Crystal, Symmetry, System, Theory, Result
Pd-Ti-Al compound Pd2TiAl, "P4/mmm, #123", -, ML-r2SCAN, lowest unscreened intraband plasma energy over electric-field directions 4.64 eV
Lu6Zn3Ga2Se9S6, "P21, #4", at 300 kelvin, ML-r2SCAN, κ_L 2.30 W/m-K
Ca-La-Al-Sn compound CaLa2AlSn6, "P312, #149", -, ML-r2SCAN, "abs. cross section per particle volume (small sphere in water, 700–1350 nm) 4.34 μm²/μm³"
In4RaCa3, I4/mcm, -, ML-r2SCAN+rVV10, maximum plasma energy ħω_p 2.31 eV
NaFe2F8 (sodium iron fluoride), "P-6, #174", -, ML-r2SCAN+U, E(VB) − E(VB−1) in the spin channel of the valence-band maximum 0.091 eV
YNi9Ge2, P4/mmm, -, ML-r2SCAN, saturation magnetisation μ_0M_s 0.091 T
CsAlSeS, "Cc, #9", "neutral S monovacancy, S-rich regime", ML-r2SCAN, variation of the total magnetic moment 0.00 μB
CaMg2(GeO3)3, "Cc, #9", -, ML-r2SCAN, mass per unit volume 4.23 g cm⁻³